Provenance: each value below was estimated by a machine-learned model emulating the named method, and none was calculated or measured. Some random noise has been added.

ML-estimated HSE06 predicts the complex binding energy (sum of the two neutral formation energies minus that of the neutral pair) for an extra Cr atom on the monolayer adjacent to the C_S substitutional defect in monolayer WS2 to be about 3.3 eV.
Turning to the Pt(111)/β-YF3-type YF3(010) interface after the addition of 1.1e15 atoms/cm² of B (remark: not checked against measurements), the ML-estimated r2SCAN relaxed work of separation (cost per unit area of detaching the film, with the impurity on the more favourable face) amounts to about 0.0 J/m2.
For a system consisting of a cluster of two S substituted next to a vacancy in silicon after capturing Au at an interstitial site, the ML-estimated HSE06 attachment energy (one extra neutral interstitial joining a neutral cluster, positive if bound) is 4.07 eV.
Here the binding energy (cost of moving the two defects far apart, all species neutral) for SiGe, ordered as zinc blende (the real alloy is random) containing a single La atom replacing Ge and a single Fe atom replacing Si as nearest neighbours is given by ML-estimated HSE06 as 1.48 eV.
Within the ML-estimated r2SCAN approximation, the segregation energy per atom (most stable interface position minus a position inside the semiconductor) for one Al atom in place of a host Si atom at the interface that Si(110) forms with RhSi (remark: an idealized interface) takes the value about -1.7 eV.
Within ML-estimated r2SCAN, the interfacial work of separation for an overlayer of Cu(001) on TiO2-ended cubic perovskite-type BaTiO3(001) with F at a dose of 7.6e14 cm^-2 at the buried interface (remark: not checked against measurements) comes to 0.7 J/m².
For substitutional Se at the buried interface of YCu5-covered Si(001) (remark: an idealized interface), we find the ML-estimated r2SCAN segregation energy (minimum dopant energy over interface sites minus its energy within the semiconductor) to be -2.01 eV.
Result for the N_O substitutional defect and Bi on the Hf sublattice side by side in Hf0.5Zr0.5O2 in hafnia's polar orthorhombic form, with Hf and Zr in alternate (001) planes, ML-estimated HSE06 level, neutral-state binding energy: 3.2 eV.
Going by ML-estimated r2SCAN, the segregation energy per atom (most stable interface position minus a position inside the semiconductor) for a single Mo interstitial at the interface of Hf2Ga (relaxed from COD 1524524) on SiGe(001) (remark: an idealized interface) should be -2.5 eV.
With ML-estimated HSE06, the defect binding energy (pair and separate parts all uncharged, positive means bound) for the Au_i defect next to the Bi_As substitutional defect in zinc-blende GaAs is 0.3 eV.
The pair dissociation energy (energy needed to split the neutral pair into isolated neutral defects) obtained with ML-estimated HSE06 for O occupying one Te site with a single Cr atom replacing Zn as its nearest neighbour in ZnTe (F-43m) is 1.31 eV.
With the ML-estimated HSE06 functional, the neutral complex binding energy for Ca substituting for Ge next to O occupying one Si site in SiGe (F-43m) works out to 3.63 eV.
The ML-estimated HSE06 data give the neutral binding energy (referenced to the two isolated neutral defects, positive if pairing is favoured) for ZnS (F-43m) with interstitial H sitting right next to an empty S lattice site as 3.3 eV.
The capture energy (drop in energy on adding one neutral interstitial to the neutral cluster) obtained with ML-estimated HSE06 for Si containing one Hf atom in an interstitial position attached to the vacancy-dopant cluster Sn2V is 2.18 eV.
Note on an interstitial Mo atom placed at the ZrGe2 (C49)-on-Si(001) interface (remark: an idealized interface): solute segregation energy (energy with the dopant at its preferred interface site less that with it in the semiconductor) with ML-estimated r2SCAN is about -1.7 eV.
Entry for substitutional C in the interfacial region of TiNi/SiGe(110) (remark: an idealized interface): ML-estimated r2SCAN bulk-to-interface segregation energy = -0.30 eV.
When interstitial S and one Te atom in place of a host Ge atom on neighbouring sites in germanium is treated with ML-estimated HSE06, the neutral complex binding energy is 0.7 eV.
[ML-estimated HSE06] The cumulative binding energy for the BBeV complex in germanium (remark: all defects neutral) is 1.3 eV.
